Compound	Space group	Method	Vibrational free energy (600 K) [meV/atom]
AuGe2Se2	C2/m	ML-r²SCAN+rVV10	-201
YScV2O8	I-4m2	ML-r2SCAN	-37
MgCrO4 (magnesium chromate)	Cc	ML-r²SCAN+U	-32
AgSnAlS4	Imma	ML-r2SCAN	-124
GdMg28AlSn2O32	P-1	ML-r2SCAN	-27
Ba4PdO6	R-3c	ML-r2SCAN	-113
Sb3MnS6	Cmc21	ML-r²SCAN+rVV10	-167
CsBe2(BO3)I2	R3m	ML-r2SCAN	-66
Mg2Mo3O8	P63mc	ML-r²SCAN+U	-13
YNi2	Fd-3m	ML-r2SCAN	-157
Ti2NbZn3	I4/mmm	ML-r2SCAN	-145
TlTeAs3F22	P-3	ML-r²SCAN+rVV10	-86
Au2ZnTe2	Ibam	ML-r²SCAN+rVV10	-261
BaMn3(SO4)3	Imma	ML-r²SCAN+U	-27
Cs2CdBr4 (dicesium cadmium tetrabromide)	Pnma	ML-r²SCAN+rVV10	-300
LaPdAs2	Cmcm	ML-r2SCAN	-200
CuBe2F6	P21/c	ML-r²SCAN+U	-38
NiPtO4	P2/m	ML-r²SCAN+rVV10	-19
Cs2O (cesium monoxide)	Fm-3m	ML-r2SCAN	-246
Ni2VO3(AsO4)	Cm	ML-r²SCAN+U	-33
TaFeRuZn	F-43m	ML-r2SCAN	-149
BaNi2N2	I4/mmm	ML-r2SCAN	-94
Mo3Bi2	P4/mbm	ML-r2SCAN	-190
Ta25Ge9Pt6	Cmmm	ML-r2SCAN	-174
ordered CdTe0.5Se0.5	R-3m	ML-r²SCAN+rVV10	-249
RbYbS2	R-3m	ML-r²SCAN+rVV10	-175
Ge2O(SbO4)2	C2/m	ML-r2SCAN	-18
CsNaPCl	P3m1	ML-r²SCAN+rVV10	-200
Be2Al5Ge4BrO17	P21	ML-r²SCAN+rVV10	2
K20HfSi3H4O20	P-1	ML-r2SCAN	-77
NiSn4Pt	I4/mcm	ML-r2SCAN	-216
Cs2SCl6	P21/c	ML-r²SCAN+rVV10	-201